| Formula | Symmetry | System | Method | Remark | Result |
|---|---|---|---|---|---|
| Si–Mg–O–N glass (32.2 at.% Si, 6.6 at.% Mg, 41.6 at.% O and 19.6 at.% N) | - | - | an ML model of a learned potential | - | density 2.62 g/cm³ |
| Fr2AuO2 | I4/mmm, #139 | - | ML-r2SCAN+rVV10 | - | plasma frequency 1.00 eV |
| Cl in Al at 400 K | - | - | ML-r2SCAN | - | free energy of segregation to grain boundaries -1.40 eV |
| K4TlY3O8 | R-3m, #166 | - | ML-r2SCAN | - | bulk modulus 87 GPa |
| Be3ZnO4 | Cm | Be migration by the vacancy mechanism, charge: 2, path: the easiest | ML-HSE06 on a learned potential's paths | - | migration barrier 1.41 eV |
| Zn–Ge–Zr–O glass (28.8 at.% Zn, 8.2 at.% Ge, 6 at.% Zr and 57.1 at.% O) | - | - | ML-r2SCAN with HSE06's shift | a learned potential made the glass; this method failed a lab check | estimated Tauc gap 3.35 eV |
| Ti(10-11)/1L-arsenene junction | - | - | ML-r2SCAN+rVV10 with HSE06 band edges | this method failed a lab check | electron barrier 1.26 eV |
| GaSbTeS glass (atomic ratio Ga:Sb:Te:S = 7:21:21:51) | - | - | ML-r2SCAN+D3 | a learned potential made the glass | formation energy -0.20 eV/atom |
| Ta2P3 (2L) | - | - | ML-r2SCAN+rVV10 | this method failed a lab check | work of separation 0.418 J/m² |
| GeTe glass (atomic ratio Ge:Te = 63:37) | - | - | ML-r2SCAN+rVV10 | a learned potential made the glass | Young's modulus 40.8 GPa |
| RhSi on BAs(110) | - | - | ML-r2SCAN | - | interface energy 1.56 J/m² |
| BaAu2SnS4 | Pban, #50 | - | ML-r2SCAN | - | estimated band gap 1.71 eV |
| rhombohedral MgCO3(10-14) with a hexagonal Mg(0001) overlayer | - | - | ML-r2SCAN+rVV10 | this method failed a lab check | work of separation 0.37 J/m² |
| Th3Zn4 | P4mm | - | ML-r2SCAN | - | plasma frequency 3.23 eV |
| glassy FeMoB (atomic ratio Fe:Mo:B = 75:4:21) | - | - | ML-r2SCAN | a learned potential made the glass | density 7.49 g/cm³ |
| C13H15Cl2NO2 | P-1 | - | ML-HSE06 | - | estimated band gap 4.12 eV |